RhSn2/InP (001) Schottky contact; ML-r2SCAN with HSE06 band edges (remark: this method failed a lab check); electron barrier 0.40 eV